Estimates for ideal, clean interfaces

formula	method	work of separation [J/m²]
MgBr<sub>2</sub>(0001) [P-3m1] with a TmOI(001) [P4/nmm] overlayer	ML-predicted r2SCAN+rVV10	0.18
BP(110) [F-43m] with an AgGaSe<sub>2</sub>(101) [I-42d] overlayer	ML-predicted r2SCAN+rVV10	0.77